{"formula": "Ag2 Ir1 La2", "sg": "Cmmm", "xc": "ML-r2SCAN meta-GGA", "remark": "probably metallic, and in good metals electrons carry most of the heat", "minimum lattice thermal conductivity [W/(m K)]": 0.396}
{"formula": "C10H22Br2N2O4", "sg": "P-1", "xc": "ML-r2SCAN+rVV10", "minimum lattice thermal conductivity [W/(m K)]": 0.93}
{"formula": "Hf2 La1 Rh3", "sg": "P4/mmm", "xc": "ML-r2SCAN meta-GGA", "remark": "probably metallic, and in good metals electrons carry most of the heat", "minimum lattice thermal conductivity [W/(m K)]": 0.608}
{"formula": "NaTaN2", "sg": "R-3m", "xc": "ML-r2SCAN meta-GGA", "minimum lattice thermal conductivity [W/(m K)]": 1.43}
{"formula": "Zr3Ru", "sg": "I-42m", "xc": "ML-r2SCAN meta-GGA", "remark": "probably metallic, and in good metals electrons carry most of the heat", "minimum lattice thermal conductivity [W/(m K)]": 0.654}
{"formula": "Ca12Ag6In", "sg": "Im-3", "xc": "ML-r2SCAN meta-GGA", "remark": "probably metallic, and in good metals electrons carry most of the heat", "minimum lattice thermal conductivity [W/(m K)]": 0.414}
{"formula": "Au1 Cu1 Ni1", "sg": "Cmcm", "xc": "ML-r2SCAN meta-GGA", "remark": "probably metallic, and in good metals electrons carry most of the heat", "minimum lattice thermal conductivity [W/(m K)]": 0.769}
{"formula": "F8 Hf1 Li2 Zn1", "sg": "I-4", "xc": "ML-r2SCAN meta-GGA", "minimum lattice thermal conductivity [W/(m K)]": 1.12}
{"formula": "Cr1 F6 Ga1 Sn1", "sg": "P4_2nm", "xc": "ML-r2SCAN+U", "minimum lattice thermal conductivity [W/(m K)]": 0.672}
{"formula": "Ca6 Pd2 Pt4 Sc3", "sg": "I4mm", "xc": "ML-r2SCAN meta-GGA", "remark": "probably metallic, and in good metals electrons carry most of the heat", "minimum lattice thermal conductivity [W/(m K)]": 0.513}
{"formula": "SbWO5", "sg": "Cm", "xc": "ML-r2SCAN+U+rVV10", "minimum lattice thermal conductivity [W/(m K)]": 1.15}
{"formula": "Mo1 O5 S1", "sg": "P2_1/m", "xc": "ML-r2SCAN+U+rVV10", "minimum lattice thermal conductivity [W/(m K)]": 1.16}
{"formula": "Al3 Ba6 In12 Mg2 Ni16 Sn1", "sg": "P2_1/m", "xc": "ML-r2SCAN meta-GGA", "remark": "probably metallic, and in good metals electrons carry most of the heat", "minimum lattice thermal conductivity [W/(m K)]": 0.548}
{"formula": "potassium tetrafluorobromate (KBrF4)", "sg": "I4/mcm", "xc": "ML-r2SCAN meta-GGA", "minimum lattice thermal conductivity [W/(m K)]": 0.563}
{"formula": "Al2 B1 Ca1 Fe3 Rh2", "sg": "Cmcm", "xc": "ML-r2SCAN meta-GGA", "remark": "probably metallic, and in good metals electrons carry most of the heat", "minimum lattice thermal conductivity [W/(m K)]": 1.13}
{"formula": "As4 Ca1 O14 Pd2", "sg": "P1", "xc": "ML-r2SCAN+U", "minimum lattice thermal conductivity [W/(m K)]": 0.99}